Surrogate-model predictions

The Co-vacancy pair (Co_i–V_O) in β-Ga2O3 was studied in estimated DFT-HSE06, where its association energy for neutral defects (> 0 is attractive) equals 0.36 eV. Within surrogate DFT-HSE06, the Cl-Al pair (Cl_O–Al_La) in hexagonal La2O3 is found to have an association energy for Al_La[0] + Cl_O[+3] ⇌ (Al_La–Cl_O)[+3] (> 0 is attractive) of 1.17 eV. N on O's site next to S on O's site in rhombohedral LaAlO3 (space group R-3c) was studied in ML-estimated DFT-HSE06, where its association energy for N_O[+1] + S_O[0] ⇌ (N_O–S_O)[+1] (> 0 is attractive) equals 1.4 eV. Zn_i diffusion in monoclinic O2Zr (space group P2_1/c) (neutral charge state) was studied in estimated DFT-HSE06, where its migration barrier equals 1.97 eV. Hf_i diffusion in AlN (2+ charge state) was studied in estimated DFT-HSE06, where its migration barrier equals 1.96 eV. Within ML-estimated DFT-HSE06, the Se-Na pair (Se_O–Na_Al) in corundum (Al2O3) (remark: shallow levels aren't counted) is found to have a charge-state transition level (-1/-2) referenced to the VBM of 3.19 eV. The Li-vacancy pair (Li_i–V_N) in GaN was studied in ML-DFT-HSE06 (remark: shallow levels aren't counted), where its charge-state transition level (+1/0) referenced to the VBM equals 2.41 eV. The Hf-Ag pair (Hf_Ga–Ag_Ga) in GaP was studied in estimated DFT-HSE06, where its association energy for Ag_Ga[-1] + Hf_Ga[+1] ⇌ (Ag_Ga–Hf_Ga)[0] (> 0 is attractive) equals 0.45 eV.